{"compound": "Au(100)/Bi2MgO6(110) interface", "method": "ML-r2SCAN+rVV10 with HSE06 band edges", "remark": "this method failed a lab check", "n-type SBH [eV]": -0.73}
{"compound": "Au5Sn on AlGaSb2(110)", "method": "ML-r2SCAN with HSE06 band edges", "remark": "this method failed a lab check", "n-type SBH [eV]": 0.55}
{"compound": "amorphous Ta65Zr15Ba10Ge10 oxide", "method": "ML-r2SCAN+rVV10", "remark": "a learned potential made the glass", "elastic modulus (E) [GPa]": 87}
{"compound": "Ni22 Tc5 W7 Zn2", "space_group": "Cmmm, orthorhombic", "method": "ML-r²SCAN", "E_f [eV atom⁻¹]": -0.05}
{"compound": "C21H21BrSn", "space_group": "R3, rhombohedral", "method": "ML-HSE", "estimated E_gap [eV]": 4.55}
{"compound": "rhombohedral Al2O3(01-12)/AlB2(0001)", "method": "ML-r2SCAN+rVV10", "remark": "this method failed a lab check", "interfacial work of separation [J/m^2]": 1.53}
{"compound": "Mg1 O3 Sn1", "space_group": "R3c, rhombohedral", "system": "Cr_Mg", "method": "ML-HSE", "remark": "further charges may be stable", "trap level E_t − E_v (+1/0) [eV]": 3.72}
{"compound": "Ba2 Bi1 Mg1 Sb1", "space_group": "Cmc2_1, orthorhombic", "system": "Cr_Mg", "method": "ML-HSE", "remark": "further charges may be stable", "trap level E_t − E_v (0/−1) [eV]": 0.55}
{"compound": "ML SnSe2/Mo(110)", "method": "ML-r2SCAN+rVV10", "W_ad (unrelaxed) [J/m^2]": 6.36}
{"compound": "Ni(001) on Pd2Si(0001) (Fe2P structure)", "method": "ML-r2SCAN+rVV10", "remark": "this method failed a lab check", "interfacial work of separation [J/m^2]": 3.56}
{"compound": "amorphous Sb23Ga7Te70", "method": "ML-r2SCAN+D3", "remark": "a learned potential made the glass", "E_form [eV atom⁻¹]": -0.03}
{"compound": "Si1−xGex (x = 0.84375)/Si1−xGex (x = 0.25) heterojunction, pseudomorphic on Si0.84375Ge0.15625(110)", "method": "ML-HSE06 + SOC", "remark": "this method failed a lab check", "CBO (Si0.75Ge0.25 − Si0.15625Ge0.84375) [eV]": -0.12}